In place of calculations or measurements, all entries below give a machine-learned model's estimate of what the named method would yield. Some random noise has been added.

For the solute segregation energy (energy with the dopant at its preferred interface site less that with it in the semiconductor) of Er3Si5 on Si(110) with one Mg atom in place of a host Si atom at the interface (remark: an idealized interface), estimated r2SCAN yields -2.8 eV.
The estimated HSE06 result for the interstitial detachment energy (cost of moving the added interstitial far from the cluster, all species neutral) of one Ti atom in an interstitial position bound to a vacancy whose nearest neighbours include one Te in Ge is about 2.6 eV.
The estimated HSE06 functional places the binding energy (drop in energy from two distant neutral defects to one neutral pair) for an interstitial Ru atom adjacent to Au occupying one Ge site in Ge at about 1.4 eV.
Next is the nearest-neighbour pair of the S interstitial and substitutional H on the As site in BAs, where estimated HSE06 puts the neutral-pair binding energy (positive when the pair is more stable than its separate neutral parts) at 5.83 eV.
For the interfacial work of separation (both surfaces relaxed, impurity retained by the one that binds it more strongly) of the Na(110)/CrB-type TaB(111) interface with 6.6e14 atoms/cm² of Si (remark: this method has passed no lab check, and failed one on pairs that react), estimated r2SCAN+rVV10 yields 1.0 J/m².
For the binding energy of SiGe, ordered as zinc blende (the real alloy is random) with Bi on the Si sublattice sitting right next to the Fe_Si substitutional defect (remark: all defects neutral), estimated HSE06 yields 1.5 eV.
The estimated HSE06 data give the binding energy for a single As atom replacing O and Ba at a site normally held by Zn in adjacent positions in the wurtzite ZnO lattice (remark: all defects neutral) as -0.78 eV.
Evaluating the binding energy (drop in energy from two distant neutral defects to one neutral pair) for Se substituting for Si and Sn on a host lattice site in adjacent positions in the silicon lattice with estimated HSE06 gives about 0.6 eV.
Method: estimated r2SCAN; property: interfacial segregation energy; structure: a substitutional Mg atom located at the Ge(111)/GdSi2 (ThSi2 type) boundary (remark: an idealized interface); value: about -1.43 eV.
The predicted binding energy (separated minus paired, all defects neutral) for As on the O sublattice with the S interstitial as its nearest neighbour in anatase TiO2, using estimated HSE06, is 2.2 eV.
Evaluating the binding energy (drop in energy from two distant neutral defects to one neutral pair) for silicon containing C at an interstitial site and Mo on a host lattice site as nearest neighbours with estimated HSE06 gives 2.4 eV.
We consider interstitial Na at the YIr (relaxed from COD 1523282)/Si(001) interface (remark: an idealized interface), for which the estimated r2SCAN interface segregation energy is -1.4 eV.
With exchange and correlation described by estimated r2SCAN, the work of separation for Ag(111) deposited over Cl impurities at 1.8e14 cm⁻² on B-ended TiB2(0001) (aluminium diboride structure) (remark: not checked against measurements) is about 1.2 J/m2.
Turning to the Cl_i defect at the interface of amorphous Y0.6B0.4O1.5 on Si(001) (remark: an idealized interface; a learned potential made the glass), the estimated r2SCAN best-site segregation energy (interface minus semiconductor interior) amounts to about -5.4 eV.
Q: What is the estimated HSE06 defect binding energy (pair and separate parts all uncharged, positive means bound) for Ca on the In sublattice with Br substituting for O as its nearest neighbour in bixbyite In2O3? A: 2.9 eV.
